Properties predicted by machine learning for real and hypothetical materials (not first-principles results):

[ML-r2SCAN] orthorhombic RhPd2Ga6In3 (space group Pmn21): formation energy = -0.36 eV/atom
[ML-r2SCAN] amorphous SiO2/HfO2 gate stack with 75% P–25% Y oxide dipole layer (remark: a learned potential made the glass; this method failed a lab check; the HfO2 is largely crystalline): threshold shift = -0.414 V
[ML-RPBE] monoclinic FeTiBiCaO6 (space group Pc), (010)-oriented surface: adsorption energy of Cl by RPBE = -0.13 eV
[ML-r2SCAN] cubic Tl4Y2Si9O23 (space group F-43m): static dielectric constant = 12.0